compound; symmetry; case; method; remark; result
Tl2Mo3O10; Cmce; -; ML-r²SCAN; -; shear modulus 14 GPa
Ti₃Mo₄C₇; #166; (02-21) facet; ML-r²SCAN; -; surface formation energy 3.0 J/m2
bilayer NbOCl₂; -; -; ML-r²SCAN+rVV10; this method failed a lab check; W_sep 0.22 J/m2
lanthanum metal; #194; single calcium impurity atom; ML-r²SCAN; -; solution energy referenced to the solute's elemental chemical potential 0.2 eV
Ba₂LaGa₃Bi₆Au₃; #31; -; ML-r²SCAN+rVV10; -; ΔE_f -0.5 eV atom⁻¹
crystalline W3LuN4 on amorphous Al2O3; -; -; ML-r²SCAN; "a learned potential made the glass; this method failed a lab check"; effective gate work function φ_m,eff 4.4 eV
cobalt(II) metasilicate; #31; -; ML-r²SCAN+U; without LO-TO splitting; highest Γ-point phonon frequency 1089 1/cm
Ti₈CuAg₃; #123; (001) facet; ML-r²SCAN; -; ΔE_H* (r2SCAN) -0.9 eV
non-crystalline Fe-Sc-P-C (13 at.% Sc, 12 at.% P and 10 at.% C, balance Fe); -; -; ML-r²SCAN; a learned potential made the glass; mass per unit volume 6.2 g/cm³
Na₅PaSe₅; #12; -; ML-r²SCAN; without LO-TO splitting; highest Γ-point phonon frequency 233 1/cm
NaZr₂(AsS₄)₃; #167; Zr-site Nb (NbZr), in the growth limit that most favours this defect; ML-r²SCAN with HSE06 band edges; further charges may be stable; formation energy for E_F in the middle of the band gap 0.8 eV
Bi₂CaVO₆; #14; -; ML-HSE06; -; predicted energy gap 2.6 eV
amorphous Zr79Ti18La3 oxide; -; -; ML-r²SCAN with HSE06's shift; "a learned potential made the glass; this method failed a lab check"; predicted Tauc gap 4.5 eV
Nb₄MoS₄; #87; -; ML-r²SCAN; -; predicted energy gap 0.0 eV
Cs₉K₃As₂Se₃S₁₁; #156; -; ML-r²SCAN+rVV10; -; predicted energy gap 1.5 eV
Na₂PdF₆; #164; -; ML-r²SCAN; -; static dielectric constant ε_0 6.0